A fitted model's guesses

* La3 O12 Sb5 [P222]: ML-r2SCAN electron band mass 1.87 m_e
* As6 Ba3 N8 O6 [P$\bar{3}$], N-site vacancy: ML-r2SCAN with HSE06 band edges (remark: further charges may be stable) (+/0) level relative to the valence band maximum 2.16 eV
* Cu1 O4 Zn1 Zr1 [Imma]: ML-r2SCAN+U, with HSE06's ε∞ static ε$_r$ 22.0
* TmPtSb [F-43m], Ge on Sb's site: ML-HSE06 (remark: further charges may be stable; 4f levels left out) (0/-) level relative to the valence band maximum 0.00 eV
* Fe1 In1 (20$\bar{1}$) surface [C2/m]: ML-r2SCAN surface formation energy 1.00 J m⁻²
* MoTe$_2$(0001) (P6$_3$/mmc) on top of CuAlS$_2$(101) (I$\bar{4}$2d): ML-r2SCAN+rVV10 (remark: this method failed a lab check) separation work 0.26 J m⁻²
* Ca1 Se4 Sn3 [Pm]: ML-r2SCAN+rVV10 G-modulus 21.1 GPa
* YNiBi(100) (F$\bar{4}$3m) on top of Bi(01$\bar{1}$2) (R$\bar{3}$m): ML-r2SCAN+rVV10 (remark: this method failed a lab check) separation work 1.39 J m⁻²
* Mo1 O10 Ra2 Si2 Tl2 [P2$_1$/c], O-site vacancy: ML-r2SCAN (remark: further charges may be stable) (0/-) level relative to the valence band maximum 3.74 eV
* Zn(0001) bonded to PdCoO$_2$(01$\bar{1}$2): ML-r2SCAN+rVV10 (remark: this method failed a lab check) ideal work of separation (W$_{sep}$) 1.48 J m⁻²
* arsenic pentoxide [Pnma], temperature: 300 K: ML-r2SCAN+rVV10 phonon thermal conductivity of the isotopically pure crystal 7.2 W/(m·K)
* In1 Mo1 N2 [P$\bar{3}$], (In_Mo + Mo_In) defect complex, charge: 0: ML-r2SCAN formation energy of a close antisite pair 3.65 eV